Estimates from a network trained on simulations for materials that may not exist (not calculations):

Calculations on Ta$_7$Bi$_3$Mo$_5$Pd$_2$ [Cmm2, no. 35] with ML-r2SCAN yield a lowest plasma frequency of 1.59 eV.